Compound	Theory	Remark	E_c − E_F at the interface [eV]
ZrNCl monolayer contacted by Ta(111)	ML-r²SCAN+rVV10 with HSE06 band edges	this method failed a lab check	-0.14
GeSe monolayer contacted by Os(10-10)	ML-r²SCAN+rVV10 with HSE06 band edges	this method failed a lab check	0.76
WSi2N4 monolayer contacted by NbC(100)	ML-r²SCAN+rVV10 with HSE06 band edges	this method failed a lab check	0.48
SnS monolayer contacted by IrTe2	ML-r²SCAN+rVV10 with HSE06 band edges	this method failed a lab check	1.52
SnS2 monolayer contacted by As(01-12)	ML-r²SCAN+rVV10 with HSE06 band edges	this method failed a lab check	0.22
BiOI monolayer contacted by In(101)	ML-r²SCAN+rVV10 with HSE06 band edges	this method failed a lab check	-0.44
InSe monolayer contacted by TiTe2	ML-r²SCAN+rVV10 with HSE06 band edges	this method failed a lab check	0.92
ZrS2 monolayer contacted by ZrC(100)	ML-r²SCAN+rVV10 with HSE06 band edges	this method failed a lab check	0.27
Bi2Se3 monolayer contacted by ZrC(100)	ML-r²SCAN+rVV10 with HSE06 band edges	this method failed a lab check	-0.85
Bi2Se3 monolayer contacted by Y(10-10)	ML-r²SCAN+rVV10 with HSE06 band edges	this method failed a lab check	-0.50
TiS3 monolayer contacted by TaC(100)	ML-r²SCAN+rVV10 with HSE06 band edges	this method failed a lab check	0.10
monolayer PtTe2 on As(0001)	ML-r²SCAN+rVV10 with HSE06 band edges	this method failed a lab check	0.44
SnS2 monolayer contacted by Td-WTe2	ML-r²SCAN+rVV10 with HSE06 band edges	this method failed a lab check	0.26
ZrNCl monolayer contacted by TiS2	ML-r²SCAN+rVV10 with HSE06 band edges	this method failed a lab check	1.37
α-In2Se3 monolayer (tetrahedral In down) contacted by 1T-TaS2	ML-r²SCAN+rVV10 with HSE06 band edges	this method failed a lab check	1.10
SnSe2 monolayer contacted by Pt(100)	ML-r²SCAN+rVV10 with HSE06 band edges	this method failed a lab check	0.16